Task: estimate the ML-r2SCAN+rVV10 result for marcasite-type CuSe2(010)/cubic MgSe(100) (remark: this method failed a lab check).
Answer: work of separation 0.38 J/m²

Task: estimate the ML-r2SCAN+rVV10 result for cubic Ni3Ge(110)/cubic ZrRh3(110) (remark: this method failed a lab check).
Answer: work of separation 5.34 J/m²

Task: estimate the ML-r2SCAN+rVV10 result for cubic RbMnF3(100)/cubic Fe(100), lattice match 2 (remark: this method failed a lab check).
Answer: work of separation 1.49 J/m²

Q: What does ML-r2SCAN+rVV10 give for Fm-3m Al(110) on I-42d AgAlSe2(101) (remark: this method failed a lab check)?
A: The work of separation is 0.98 J/m².

Task: estimate the ML-r2SCAN+rVV10 result for β-WP2(111)/orthorhombic SrGd2O4(001) (remark: this method failed a lab check).
Answer: work of separation 1.40 J/m²

Task: estimate the ML-r2SCAN+rVV10 result for tetragonal Mn2Au(001)/fcc Rh(111) (remark: this method failed a lab check).
Answer: work of separation 4.24 J/m²

Q: What does ML-r2SCAN+rVV10 give for trigonal TiSe2(0001)/cubic SrTiO3(110), lattice match 4 (remark: this method failed a lab check)?
A: The work of separation is 0.32 J/m².

Q: What does ML-r2SCAN+rVV10 give for cubic CoSi2(110)/cubic CsPbCl3(100) (remark: this method failed a lab check)?
A: The work of separation is 0.56 J/m².

Task: estimate the ML-r2SCAN+rVV10 result for I4/mcm Zr2Si(211) on Fm-3m LaS(100) (remark: this method failed a lab check).
Answer: work of separation 1.67 J/m²

Q: What does ML-r2SCAN+rVV10 give for orthorhombic YF3(010)/rhombohedral RbNdS2(10-14), lattice match 2 (remark: this method failed a lab check)?
A: The work of separation is 0.50 J/m².

Task: estimate the ML-r2SCAN+rVV10 result for hexagonal NbSe2(0001)/cubic NdSe(100) (remark: this method failed a lab check).
Answer: work of separation 1.78 J/m²

Q: What does ML-r2SCAN+rVV10 give for Pa-3 SrN2O6(100) on Cmc21 SrBi2Ta2O9(100) (remark: this method failed a lab check)?
A: The work of separation is 0.67 J/m².

Task: estimate the ML-r2SCAN+rVV10 result for tetragonal TaAs(001)/cubic LaMg(110), lattice match 3 (remark: this method failed a lab check).
Answer: work of separation 3.14 J/m²

Q: What does ML-r2SCAN+rVV10 give for cubic ZnSe(100)/tetragonal CaHI(001) (remark: this method failed a lab check)?
A: The work of separation is 0.28 J/m².

Task: estimate the ML-r2SCAN+rVV10 result for Pm-3m NdCd(110) on I-42m Ag2ZnSnS4(001) (remark: this method failed a lab check).
Answer: work of separation 2.05 J/m²

Task: estimate the ML-r2SCAN+rVV10 result for cubic SrCl2(111)/cubic ZnAl2O4(110), lattice match 4 (remark: this method failed a lab check).
Answer: work of separation 0.90 J/m²

Q: What does ML-r2SCAN+rVV10 give for tetragonal Si3Ge(210) [diamond structure (310)]/trigonal Se(10-10) (remark: this method failed a lab check)?
A: The work of separation is 1.51 J/m².

Q: What does ML-r2SCAN+rVV10 give for orthorhombic SrNbO3(010)/cubic Ge(100) (remark: this method failed a lab check)?
A: The work of separation is 1.76 J/m².

Task: estimate the ML-r2SCAN+rVV10 result for cubic KTaO3(110)/zircon-type HfSiO4(100) (remark: this method failed a lab check).
Answer: work of separation 2.10 J/m²

Q: What does ML-r2SCAN+rVV10 give for monoclinic NbAs2(20-1)/hexagonal TaB2(10-11) (remark: this method failed a lab check)?
A: The work of separation is 1.91 J/m².

Q: What does ML-r2SCAN+rVV10 give for I4/mcm Ba3TiS5(001) on Fm-3m LiF(100) (remark: this method failed a lab check)?
A: The work of separation is 0.32 J/m².

Q: What does ML-r2SCAN+rVV10 give for cubic CsBr(110)/orthorhombic BaMgF4(010) (remark: this method failed a lab check)?
A: The work of separation is 0.38 J/m².

Q: What does ML-r2SCAN+rVV10 give for trigonal SiTe2(01-11)/tetragonal PbTiO3(210) (remark: this method failed a lab check)?
A: The work of separation is 0.60 J/m².

Task: estimate the ML-r2SCAN+rVV10 result for Fm-3m Ni(111) on P63/mmc MoTe2(0001) (remark: this method failed a lab check).
Answer: work of separation 1.33 J/m²

Q: What does ML-r2SCAN+rVV10 give for monoclinic HfSe3(001)/orthorhombic InPO4(112) (remark: this method failed a lab check)?
A: The work of separation is 0.32 J/m².

Q: What does ML-r2SCAN+rVV10 give for chalcopyrite MgGeP2(110)/NiSi3As4(102) [I-42m] (remark: this method failed a lab check)?
A: The work of separation is 1.53 J/m².

Q: What does ML-r2SCAN+rVV10 give for orthorhombic SrSn(010)/monoclinic Al2O3(100) (remark: this method failed a lab check)?
A: The work of separation is 0.44 J/m².

Task: estimate the ML-r2SCAN+rVV10 result for Fm-3m Al(110) on I4/mmm Gd2BiO2(001) (remark: this method failed a lab check).
Answer: work of separation 2.16 J/m²

Task: estimate the ML-r2SCAN+rVV10 result for β-Mg2V2O7(001)/cubic BaSe(100) (remark: this method failed a lab check).
Answer: work of separation 0.52 J/m²

Task: estimate the ML-r2SCAN+rVV10 result for SnSe(010) [Cmcm]/monoclinic LaVO4(001), lattice match 2 (remark: this method failed a lab check).
Answer: work of separation 0.36 J/m²

Q: What does ML-r2SCAN+rVV10 give for monoclinic HfSe3(001)/cubic AlAs(100) (remark: this method failed a lab check)?
A: The work of separation is 0.48 J/m².

Q: What does ML-r2SCAN+rVV10 give for matlockite-type PbBrF(001)/SnSe(010) [Cmcm] (remark: this method failed a lab check)?
A: The work of separation is 0.28 J/m².